# Properties predicted by machine learning for real and hypothetical materials (not first-principles results)

Q: What does ML-r2SCAN with HSE06 band edges give for a native Cr interstitial (Crᵢ) in lithium chromate (Pmn2₁) (remark: further charges may be stable)?
A: The transition level ε(+1/0) measured from the VBM is 3.5 eV.

Q: What does ML-HSE06 give for substitutional Ag on the Zn site (Ag_Zn) in ZnGa₃ON₃ (P1) (remark: further charges may be stable)?
A: The transition level ε(+1/0) measured from the VBM is 0.3 eV.

Task: estimate the ML-HSE06 result for Li in an interstitial position (Liᵢ) in orthorhombic yttrium cobaltite (remark: further charges may be stable).
Answer: transition level ε(+1/0) measured from the VBM 2.7 eV

Task: estimate the ML-r2SCAN+rVV10 with HSE06 band edges result for Al on Li's site in RbLiPu2S4 (Cmcm) (remark: further charges may be stable).
Answer: transition level ε(+1/0) measured from the VBM 1.6 eV

Q: What does ML-HSE06 give for substitutional O on the P site (O_P) in SrP₃ (C2/m) (remark: further charges may be stable)?
A: The transition level ε(+1/0) measured from the VBM is 0.3 eV.

Q: What does ML-r2SCAN+rVV10 with HSE06 band edges give for S on Si's site in CuScSiS4 (I-4) (remark: further charges may be stable)?
A: The transition level ε(+1/0) measured from the VBM is 0.9 eV.

Task: estimate the ML-r2SCAN with HSE06 band edges result for antisite In on the N sublattice (In_N) in ordered In₀.₄Ga₀.₆N (P4₂/mmc) (remark: further charges may be stable).
Answer: transition level ε(+1/0) measured from the VBM 1.1 eV

Q: What does ML-DD-RSH-CAM give for a vacancy on the O sublattice (V_O) in Mg₂HoNbO₆ (R3) (remark: further charges may be stable; 4f levels left out)?
A: The transition level ε(+1/0) measured from the VBM is 5.2 eV.